{"compound": "La(0001) (P6_3/mmc) on BaSnO3(110) (Pm-3m), lattice match 2", "method": "ML-r2SCAN+rVV10 with HSE06 band edges", "remark": "this method failed a lab check", "Schottky barrier height for electrons [eV]": -0.9}
{"compound": "BaAs2Se4", "space_group": "C2/m", "system": "(100) surface", "method": "ML-r2SCAN+rVV10", "IP [eV]": 5.0}
{"compound": "YGa2/Cd2SeTe(110) Schottky contact", "method": "ML-r2SCAN with HSE06 band edges", "remark": "this method failed a lab check", "Schottky barrier height for electrons [eV]": -0.3}
{"compound": "film of Xe(111) (Fm-3m) on SrTl(111) (Pm-3m), lattice match 2", "method": "ML-r2SCAN+rVV10", "remark": "this method failed a lab check", "W_sep [J m⁻²]": 0.2}
{"compound": "HfPt3/diamond(110) Schottky contact", "method": "ML-r2SCAN with HSE06 band edges", "remark": "this method failed a lab check", "Schottky barrier height for electrons [eV]": 4.2}
{"compound": "Zn3ScN4", "space_group": "Pmn21", "system": "(110) surface", "method": "ML-DFT-r2SCAN", "work function [eV]": 4.9}
{"compound": "amorphous Ge–Si–Sb–Se (8 at.% Ge, 6 at.% Si, 23 at.% Sb and 63 at.% Se)", "method": "an ML model of a learned potential", "volumetric mass density [g/cm^3]": 4.5}
{"compound": "HfZrMoNi", "space_group": "R3m", "method": "ML-DFT-r2SCAN", "predicted energy band gap [eV]": 0.0}
{"compound": "P6422 TaSi2(10-10) on P42/mnm V8N(210), fit 4", "method": "ML-r2SCAN+rVV10", "remark": "this method failed a lab check", "W_sep [J m⁻²]": 5.2}
{"compound": "amorphous Hf96Y4 oxide", "method": "ML-r2SCAN+rVV10", "remark": "a learned potential made the glass", "formation energy per atom (E_form) [eV/atom]": -3.7}
{"compound": "Y3Co2Zn4", "space_group": "P2_1, monoclinic", "method": "ML-r2SCAN+rVV10", "bulk modulus [GPa]": 79}
{"compound": "SrFe2O4", "space_group": "Pnma, orthorhombic", "method": "ML-DFT-r2SCAN", "electronic part of the relative permittivity (ε_el)": 5.9}
{"compound": "amorphous Si-Al-O-N (cation ratio Si:Al = 63:37, N/(N+O) = 0.07)", "method": "an ML model of a learned potential", "volumetric mass density [g/cm^3]": 2.5}
{"compound": "Zr3MnS", "space_group": "Cmcm, orthorhombic", "method": "ML-DFT-HSE06", "predicted energy band gap [eV]": 0.0}
{"compound": "amorphous Si75Zr18B7 oxide", "method": "ML-DFT-r2SCAN", "remark": "a learned potential made the glass", "static dielectric constant": 5.3}
{"compound": "Sc8O5N", "space_group": "P4/mmm, tetragonal", "method": "ML-DFT-PBEsol", "predicted energy band gap [eV]": 0.0}
{"compound": "Rb2SrZn3F12", "space_group": "R-3m, rhombohedral", "method": "ML-DFT-HSE06", "predicted energy band gap [eV]": 0.0}
{"compound": "junction between InGaSb (In fraction 0.25) and AlGaSb (Al fraction 0.6875) on a (001) InAs substrate", "method": "ML-HSE06 with spin–orbit coupling", "remark": "this method failed a lab check", "valence band lineup (In0.25Ga0.75Sb measured from Al0.6875Ga0.3125Sb) [eV]": 0.4}
{"compound": "AgCuIn2Te4", "space_group": "I-4", "method": "ML-r2SCAN+rVV10", "heat of formation [eV/atom]": -0.3}
{"compound": "Au", "space_group": "Fm-3m", "system": "dilute Sn solute", "method": "ML-DFT-r2SCAN", "solution energy E_sol (elemental solute reference) [eV]": 0.1}
{"compound": "amorphous Ga–As–Sb–Se–S (13 at.% Ga, 37 at.% As, 6 at.% Sb, 7 at.% Se and 37 at.% S)", "method": "ML-r2SCAN+D3", "remark": "a learned potential made the glass", "formation energy per atom (ΔE_f) [eV/atom]": -0.2}
{"compound": "Mn5Zn4Co5Ni6Ge10", "space_group": "P-4m2, tetragonal", "method": "ML-DFT-r2SCAN", "α_V/3 at room temperature [ppm/K]": 14}
{"compound": "PdAlZn", "space_group": "I4mm, tetragonal", "method": "ML-DFT-r2SCAN", "intraband plasma frequency [eV]": 7.0}
{"compound": "IrSeF", "space_group": "P3m1", "method": "ML-r2SCAN+rVV10", "remark": "without LO-TO splitting", "highest Γ-point phonon frequency [1/cm]": 358}
{"compound": "Ba3GaV2NbO12", "space_group": "C2/m, monoclinic", "method": "ML-DFT-HSE06", "predicted energy band gap [eV]": 4.6}
{"compound": "In0.125Ga0.875As0.6875P0.3125/Zn0.6875Mg0.3125Se on AlAs0.3125P0.6875(001)", "method": "ML-HSE06 with spin–orbit coupling", "remark": "this method failed a lab check", "valence band lineup (In0.125Ga0.875As0.6875P0.3125 measured from Zn0.6875Mg0.3125Se) [eV]": 1.1}
{"compound": "LiSc2HO4", "space_group": "P-4m2, tetragonal", "method": "ML-DFT-HSE06", "predicted energy band gap [eV]": 5.4}
{"compound": "CsLiI4", "space_group": "C2/c", "method": "ML-r2SCAN+rVV10", "electron band mass [m_e]": 1.5}
{"compound": "Ba3Bi2", "space_group": "R-3c, rhombohedral", "system": "Bi vacancy, Δμ at the growth limit of lowest defect ΔH_f", "method": "ML-r2SCAN+rVV10 with HSE06 band edges", "remark": "further charges may be stable", "ΔH_f (E_F = E_VBM + E_g/2) [eV]": 0.6}
{"compound": "NaAgCO3", "space_group": "C2/c", "method": "ML-DFT-HSE06", "predicted energy band gap [eV]": 3.5}
{"compound": "LiI(100) (Fm-3m)/CaMg2N2(0001) (P-3m1) heterostructure", "method": "ML-r2SCAN+rVV10 with HSE06 band edges", "valence band lineup (LiI measured from CaMg2N2) [eV]": -2.2}
{"compound": "Au(111) (Fm-3m) on Mg2Ge(111) (Fm-3m)", "method": "ML-r2SCAN+rVV10 with HSE06 band edges", "remark": "this method failed a lab check", "Schottky barrier height for electrons [eV]": 0.2}